cubic Rh$_{2}$MnFe (Fm$\bar{3}$m, No. 225), Fe_Mn–Mn_Fe double antisite, charge: 0 by ML-r2SCAN -> close anti-site pair energy 0.10 eV
LaMnAuS3 (Pnma) by ML-r2SCAN -> elastic shear modulus 23.8 GPa
hafnium silicon bismuth oxide glass (Hf$_{0.7}$Si$_{0.19}$Bi$_{0.11}$O$_{1.945}$) by ML-r2SCAN+rVV10 (remark: a learned potential made the glass) -> energy of formation -3.35 eV/atom
Ga2Sb2Te2S (Pbam) by ML-r2SCAN -> static dielectric constant κ 14.2
trigonal Ca$_{6}$Sc$_{8}$Ti$_{3}$GaPt$_{6}$ (P$\bar{3}$m1, No. 164) by ML-r2SCAN -> Drude plasma frequency 1.66 eV
CoCr3Te6 (P-31c) by ML-r2SCAN -> predicted VBM–CBM gap 0.00 eV
In0.25Al0.1875Ga0.5625As/In0.4375Ga0.5625As on In0.25Al0.75As(001) by ML-HSE06 + SOC (remark: this method failed a lab check) -> VBO (In$_{0.25}$Al$_{0.1875}$Ga$_{0.5625}$As relative to In$_{0.4375}$Ga$_{0.5625}$As) -0.15 eV
triclinic NiMo$_{2}$PtO$_{8}$ (P1, No. 1) by ML-HSE06 -> predicted VBM–CBM gap 2.23 eV